Surrogate-model predictions

crystal	symmetry	system	functional	migration barrier [eV]
rock-salt titanium(IV) carbide	Fm-3m	vacancy-mediated Lu diffusion on the C sublattice	surrogate DFT-r2SCAN	5.33
corundum aluminum(III) oxide	R-3c	vacancy-mediated W diffusion on the Al sublattice, net charge 0	surrogate DFT-HSE06	3.01
monoclinic zirconium(IV) oxide	P2₁/c	interstitial Pd diffusion, triply positive	ML-estimated DFT-HSE06	3.25
HfO2	P21/c	S migration by the interstitial mechanism, monoclinic, charge 0	estimated DFT-r2SCAN	1.78
wurtzite beryllium monoxide	P6₃mc	vacancy-mediated Ti diffusion on the Be sublattice, net charge 0	estimated DFT-r2SCAN	2.31
anatase titanium(IV) oxide	I4₁/amd	interstitial Ge diffusion, doubly positive	surrogate DFT-r2SCAN	1.17
GeO2	P42/mnm	Sb migration by the interstitial mechanism, rutile, charge +3	surrogate DFT-r2SCAN	1.82
SiC	F-43m	Sr migration by the vacancy mechanism, 3C, on C's site, paired with a vacancy of C, charge +2	ML-predicted DFT-r2SCAN	5.22
NiSi2	Fm-3m	Pt migration by the vacancy mechanism, fluorite-type, on Si's site, paired with a vacancy of Si	ML-DFT-r2SCAN	1.9
Y3Al5O12	Ia-3d	Sn migration by the interstitial mechanism, garnet, charge 0	ML-DFT-r2SCAN	0.63
ZnS	F-43m	Nb migration by the interstitial mechanism, zinc-blende, charge +3	ML-predicted DFT-r2SCAN	1.28
AlAs	F-43m	O migration by the interstitial mechanism, zinc-blende, charge -2	surrogate DFT-HSE06	1.92
Ag (metallic silver)	-	vacancy-mediated Nb diffusion on the Ag sublattice	ML-DFT-r2SCAN	0.65
cuprite red copper oxide	Pn-3m	interstitial C diffusion, net charge +4	surrogate DFT-HSE06	1.4
CdTe (cadmium(II) telluride)	-	interstitial P diffusion, singly positive	estimated DFT-HSE06	0.65
α-quartz silicon(IV) oxide	P3₂21	vacancy-mediated Se diffusion on the O sublattice, net charge 0	surrogate DFT-r2SCAN	4.78